Estimates for ideal, clean interfaces

Q: What does ML-r2SCAN+rVV10 give for trigonal BaMg2As2(0001)/rhombohedral Bi2Te3(0001)?
A: The work of separation (WoS) is 0.55 J/m2.

Q: What does ML-r2SCAN+rVV10 give for scheelite-type HfGeO4(001)/trigonal TiS2(0001)?
A: The work of separation (WoS) is 0.24 J/m2.